Learned estimates of DFT results

## a-(SiO$_{2}$)$_{0.497}$(GeO$_{2}$)$_{0.487}$(Bi$_{2}$O$_{3}$)$_{0.015}$
ML-r2SCAN+rVV10 results
remark: a learned potential made the glass
formation energy: -2.3 eV/atom

## W(110) on ZnTiO3(10−14) (ilmenite structure)
ML-r2SCAN+rVV10 with HSE06 band edges results
electron barrier height: 1.2 eV

## a-In$_{22}$Ge$_{20}$Sb$_{11}$Se$_{47}$
ML-r2SCAN+rVV10 results
remark: a learned potential made the glass
Young's modulus E: 32 GPa

## In$_{2}$SiO$_{5}$ (101) [P-1, No. 2]
ML-r2SCAN results
IP: 7.0 eV

## a-Ta$_{0.6}$Sc$_{0.4}$O$_{2.1}$–GaP interface
ML-r2SCAN with hybrid band edges results
remark: a learned potential made the glass; this method failed a lab check
barrier height for electrons going from GaP to Ta$_{0.6}$Sc$_{0.4}$O$_{2.1}$: 1.0 eV

## MnAg$_{5}$Au$_{6}$ intermetallic [Immm, No. 71]
ML-r2SCAN results
predicted bandgap: 0.0 eV

## junction between InAs$_{1-x}$Sb$_{x}$ (x = 0.125) and Al$_{x}$Ga$_{1-x}$As (x = 0.9375), coherently strained to (001)-oriented In$_{0.875}$Al$_{0.125}$As
ML-HSE06 with spin–orbit coupling results
remark: this method failed a lab check
barrier height for electrons going from InAs$_{0.875}$Sb$_{0.125}$ to Al$_{0.9375}$Ga$_{0.0625}$As: 0.8 eV

## amorphous Si27Te57S16
ML-r2SCAN+rVV10 results
remark: a learned potential made the glass
formation energy: -0.1 eV/atom

## Ca$_{4}$Au$_{3}$Ga intermetallic [Pmm2, No. 25], interchange of one Ca atom and one Au atom, charge: 0
ML-r2SCAN results
energy required to interchange two atoms on nearby lattice sites: 1.8 eV

## tetragonal Ba$_{2}$OTe(001)/cubic Cs$_{2}$TeCl$_{6}$(100) heterojunction
ML-r2SCAN+rVV10 with HSE06 band edges results
barrier height for holes going from Ba$_{2}$OTe to Cs$_{2}$TeCl$_{6}$: 1.7 eV

## Y$_{2}$CoTi$_{2}$N$_{5}$ (yttrium cobalt titanium nitride) [Pbcn, No. 60]
ML-r2SCAN results
formation enthalpy: -1.5 eV/atom

## W2Ru3Ir3 [Pm]
ML-r2SCAN results
predicted bandgap: 0.0 eV